Estimates for ideal, clean interfaces

Q: What does ML-predicted r2SCAN+rVV10 give for the BiPO4(10-10) (P3121)/CaZn2As2(0001) (P-3m1) interface?
A: The separation work is 0.53 J/m2.

Task: estimate the ML-predicted r2SCAN+rVV10 result for the Rh(110) (Fm-3m)/Nb5Se4(110) (I4/m) interface.
Answer: separation work 2.73 J/m2

Task: estimate the ML-predicted r2SCAN+rVV10 result for I41/amd Sn(100) on I-4 Zr3Te(110).
Answer: separation work 3.02 J/m2

Task: estimate the ML-predicted r2SCAN+rVV10 result for the V(100) (Im-3m)/CdCN2(11-20) (R-3m) interface (remark: this method failed a lab check: work of separation).
Answer: separation work 2.37 J/m2

Q: What does ML-predicted r2SCAN+rVV10 give for the CaAgP(10-10) (P-62m)/SnS2(0001) (P-3m1) interface?
A: The separation work is 0.75 J/m2.

Task: estimate the ML-predicted r2SCAN+rVV10 result for Fm-3m LaSb(100) on Fm-3m Rb2TeCl6(100) (remark: this method failed a lab check: work of separation).
Answer: separation work 0.25 J/m2

Q: What does ML-predicted r2SCAN+rVV10 give for the CuTe(001) (Pmmn)/BaSi2O5(100) (Pnma) interface (remark: this method failed a lab check: work of separation)?
A: The separation work is 0.2 J/m2.

Q: What does ML-predicted r2SCAN+rVV10 give for TaB(111) covered by V(110) (remark: this method has passed no lab check, and failed one on pairs that react)?
A: The ideal work of separation (W_sep) is 5.21 J/m2.

Task: estimate the ML-predicted r2SCAN+rVV10 result for the Mg3NF3(100) (Pm-3m)/GeTe(11-20) (R3m) interface.
Answer: separation work 0.37 J/m2

Task: estimate the ML-predicted r2SCAN+rVV10 result for the Fe2B(001) (I4/mcm)/InF3(10-11) (R-3c) interface (remark: this method failed a lab check: work of separation).
Answer: separation work 1.53 J/m2

Q: What does ML-predicted r2SCAN+rVV10 give for the Sr3P4(110) (Fdd2)/AgBr(100) (Fm-3m) interface?
A: The separation work is 1.16 J/m2.

Task: estimate the ML-predicted r2SCAN+rVV10 result for P21/c MoO2(10-1) on Pnma Ir3Si4(100).
Answer: separation work 2.13 J/m2

Q: What does ML-predicted r2SCAN+rVV10 give for R-3m KHoS2(10-14) on P-3m1 CaMg2As2(10-11)?
A: The separation work is 0.79 J/m2.

Q: What does ML-predicted r2SCAN+rVV10 give for Cmcm CrB(010) on Pbam PbZrO3(001) (remark: this method failed a lab check: work of separation)?
A: The separation work is 3.67 J/m2.

Task: estimate the ML-predicted r2SCAN+rVV10 result for the Ir3Si4(100) (Pnma)/RbTbS2(10-14) (R-3m) interface (remark: this method failed a lab check: work of separation).
Answer: separation work 1.05 J/m2

Task: estimate the ML-predicted r2SCAN+rVV10 result for the HfPdSn(110) (F-43m)/KLaO2(10-14) (R-3m) interface.
Answer: separation work 1.26 J/m2